Estimated by a model fitted to DFT

Within ML-estimated HSE06, H at an interstitial site and substitutional Be on the Al site on neighbouring sites in α-Al2O3 [R-3c] is found to have a neutral-state association energy of 6.12 eV.
Within ML-estimated HSE06, a sulfur atom occupying a nitrogen site paired with scandium replacing a boron atom in cubic BN is found to have a E_B (neutral) of -0.21 eV.
The Cl interstitial with H at an interstitial site as its nearest neighbour in alpha-Ge was studied in surrogate HSE06, where its binding energy in the neutral charge state equals 1.8 eV.
Within ML-HSE06, a Hf_Ca substitution next to Y substituting for Ca in fluorite CaF2 (remark: shallow levels aren't counted) is found to have a (-1/-2) level measured from the valence band maximum of 9.33 eV.
Within ML-estimated HSE06, the B_Hf-H_i complex in ferroelectric orthorhombic HfO2 is found to have a binding energy evaluated at mid-gap of 1.37 eV.
Within ML-HSE06, the Zn_Sn-Cl_i complex in litharge-type SnO (remark: shallow levels aren't counted) is found to have a transition level above valence band (0/-1) of 0.35 eV.
A vacancy of O next to a vacancy of Zr in monoclinic ZrO2 was studied in ML-HSE06 (remark: shallow levels aren't counted), where its +1/0 level below the conduction band minimum equals 3.62 eV.
Within estimated HSE06, the S_O-F_i pair in β-Ga2O3 (remark: shallow levels aren't counted) is found to have a +1/-1 thermodynamic level below the CBM of 1.8 eV.
Within ML-HSE06, interstitial Zr atoms, q = 0 in SiO2 [P3221] (α-quartz) is found to have an activation energy for migration of 0.77 eV.
Within ML-HSE06, the nearest-neighbour configuration of Sc at a site normally held by Be and a single Re atom replacing Be in wurtzite BeO is found to have a binding energy of the pair in charge state -4 of 0.53 eV.
Within estimated r2SCAN, interstitial H atoms, q = -1 in SnO2 [P42/mnm] (rutile) is found to have an energy barrier for diffusion (excluding formation) of 0.67 eV.
Within ML-estimated HSE06, a palladium atom occupying a silicon site next to a zinc atom occupying a silicon site in silicon is found to have an equilibrium binding energy at mid-gap of 1.72 eV.
A vacant Si site beside P replacing a Si atom in 4H-SiC was studied in ML-estimated HSE06, where its defect-pair binding energy for P_Si(+1) + v_Si(-4) → P_Si–v_Si(-3) equals 1.92 eV.
The first-neighbour pair formed by the Be-on-Al substitution and Sb on the La sublattice in rhombohedral LaAlO3 was studied in ML-predicted HSE06, where its binding energy (positive if they attract) (Be_Al(-1) + Sb_La(+2) → Be_Al–Sb_La(+1)) equals 0.6 eV.
Carbon replacing an antimony atom next to an extra, interstitial fluorine atom in zinc-blende GaSb was studied in ML-HSE06, where its binding energy of the pair in charge state -2 equals -0.1 eV.
Within surrogate HSE06, the Hf_Sc-W_Sc pair in bixbyite Sc2O3 is found to have a binding energy for Hf_Sc(+1) + W_Sc(+2) → Hf_Sc–W_Sc(+3) of -0.33 eV.
The Lu_Ga-Si_Ga complex in wurtzite GaN [P63mc] was studied in estimated HSE06, where its binding energy (positive if they attract) (Fermi level at the valence band's top) equals 0.12 eV.
C on the Si sublattice adjacent to a single Mn interstitial in SiGe, ordered as zinc blende (the real alloy is random) was studied in ML-estimated HSE06, where its association energy for C_Si(0) + Mn_i(0) → C_Si–Mn_i(0) equals 0.37 eV.
Within surrogate HSE06, the N_S-P_Zn complex in zinc-blende ZnS is found to have an equilibrium binding energy at the conduction band's bottom of -0.02 eV.
Within surrogate HSE06, a complex of an In_Mg substitution and an In atom occupying a Mg site in rock-salt MgO (remark: shallow levels aren't counted) is found to have a 0/-1 ionization level above the VBM of 6.47 eV.
The nearest-neighbour pair of Si substituting for Al and the Cl-on-N substitution in wurtzite AlN [P63mc] was studied in ML-HSE06, where its neutral complex dissociation energy equals 1.54 eV.
The Fe_In-Mg_Ga complex in InGaZnO4 [P2/m] (an ordered alloy) was studied in estimated HSE06 (remark: shallow levels aren't counted), where its (0/-1) level measured from the valence band maximum equals 0.78 eV.
W migration by the interstitial mechanism in CdTe [F-43m] (zinc-blende, charge 0) was studied in ML-estimated HSE06, where its migration barrier equals 1 eV.
Within ML-HSE06, a complex of a Ni_Mo substitution and a tantalum atom occupying a molybdenum site in 2H-MoS2 [P63/mmc] is found to have a stabilization energy of the pair in Ni_Mo(0) + Ta_Mo(-1) → Ni_Mo–Ta_Mo(-1) of -0.01 eV.